A fitted model's guesses for known or invented materials:

C₄Y₅Zn₃ in P4/mbm, C vacancy (V_C) diffusion, path: the easiest by ML-r2SCAN on a learned potential's paths -> activation energy for migration 2.57 eV
AuGeTe₃Y in Cmcm, (010) facet by ML-r2SCAN -> electron work function 4.62 eV
Cu₉Mg₁₀Si₂ in Fmm2, (100) facet by ML-r2SCAN -> electron work function 3.99 eV
AlB₄Co₄Mo₃ in R3 by ML-r2SCAN+rVV10 -> bulk modulus B0 285 GPa
Ba₆O₂₂Se₇V₂W₃ in Cmm2, calculated at 300 K by ML-r2SCAN -> isotopically pure lattice thermal conductivity 0.86 W/(m K)
GeSe₃ in Pmn2₁, (110) facet by ML-r2SCAN+rVV10 -> surface energy γ 0.19 J/m²
La₂O₆RuSn in R3 by ML-r2SCAN -> predicted electronic band gap 1.08 eV
As₃GaGeZn in P222₁ by ML-r2SCAN -> mh* 0.36 m_0
FeInMg₃N₄ in P1, (001) facet by ML-PBEsol -> IP 3.66 eV
N₄Si₃ in P6₃/m by ML-r2SCAN -> orientation-averaged linear expansion coefficient α(300 K) 0.8 ×10⁻⁶ K⁻¹
Cs₄K₃LiO₈Zn₄ in I-4m2 by ML-HSE06 -> predicted electronic band gap 3.37 eV
In₀.₈₇₅Ga₀.₁₂₅As/In₀.₁₈₇₅Al₀.₆₈₇₅Ga₀.₁₂₅As₀.₁₂₅Sb₀.₈₇₅ heterostructure grown on InP(001) by ML-HSE06+SOC (remark: this method failed a lab check) -> Ev(In₀.₈₇₅Ga₀.₁₂₅As) - Ev(In₀.₁₈₇₅Al₀.₆₈₇₅Ga₀.₁₂₅As₀.₁₂₅Sb₀.₈₇₅) -0.45 eV
Si (111) covered by TaB, with interfacial Al by ML-r2SCAN -> specific interfacial energy 1.65 J/m²
melt-quenched amorphous NOH (atomic ratio N:O:H = 32:34:34, density 1.892 g/cm³) by ML-r2SCAN (remark: a learned potential made the glass) -> εs 5.99
scheelite LuO₄P, Lu-site Hf by ML-HSE06 (remark: further charges may be stable) -> (0/+) donor level above the valence band 6.14 eV
Ga₆InPd₈Zr in P4/mmm by ML-r2SCAN+rVV10 -> formation energy from the elements -0.62 eV/atom
Al₀.₅₆₂₅Ga₀.₄₃₇₅Sb/In₀.₅₆₂₅Al₀.₄₃₇₅As₀.₈₇₅Sb₀.₁₂₅ heterostructure grown on GaSb(001) by ML-HSE06+SOC (remark: this method failed a lab check) -> Ec(In₀.₅₆₂₅Al₀.₄₃₇₅As₀.₈₇₅Sb₀.₁₂₅) - Ec(Al₀.₅₆₂₅Ga₀.₄₃₇₅Sb) -0.83 eV
Al₂₇AsP₂₆ in F-43m by ML-r2SCAN -> ε_elec from r2SCAN 7.28
NiTe₂ (0001) [P-3m1] deposited on C (100) [Fd-3m] by ML-r2SCAN+rVV10 (remark: this method failed a lab check) -> ideal work of separation 1.64 J/m²
Al₅Ru₂ in P6₃/mmc by ML-r2SCAN -> orientation-averaged linear expansion coefficient α(300 K) 7.9 ×10⁻⁶ K⁻¹
a-LaFeC (atomic ratio La:Fe:C = 48:43:9) by ML-r2SCAN (remark: a learned potential made the glass) -> material density 6.43 g/cm^3
a-WSi (atomic ratio W:Si = 92:8, density 3.146 g/cm³) by ML-r2SCAN+rVV10 (remark: a learned potential made the glass) -> Young modulus 425 GPa
La₃₆O₇₂TeW₅ in P-1 by ML-HSE06 with spin-orbit coupling where it matters, averaged at 300 K, over all directions -> HSE06 mean hole effective mass mh* 9.3 m_0
Ni6PdV2 in Immm by ML-r2SCAN -> bare plasma frequency ωpl 2.68 eV
BaO₃Po in Pnma by ML-r2SCAN -> mh* 0.58 m_0
ZnO (0001) covered by ScIr by ML-r2SCAN with HSE06 band edges (remark: this method failed a lab check) -> ΦBn -0.73 eV
Ru₂SnTa₂Te in I-42d, calculated at 300 K by ML-r2SCAN -> isotopically pure lattice thermal conductivity 16.1 W/(m K)
Ag₂AlInTe₄ in I-4, Ag monovacancy, growth conditions giving the lowest defect formation energy by ML-r2SCAN+rVV10 with HSE06 band edges (remark: further charges may be stable) -> defect formation energy at mid-gap -0.05 eV
GeHf₂Mo₂N₈ in Aea2 by ML-r2SCAN -> mh* 1.70 m_0
Ge (111) covered by TiCu by ML-r2SCAN with HSE06 band edges (remark: this method failed a lab check) -> ΦBn 0.46 eV
AgSr₂Y in P4/nmm, Ag–Sr antisite pair, charge: 0 by ML-r2SCAN -> E_f (close antisite pair) 1.60 eV
Mn in Cu at 450 K by ML-r2SCAN -> free energy of solute segregation to grain boundaries -0.24 eV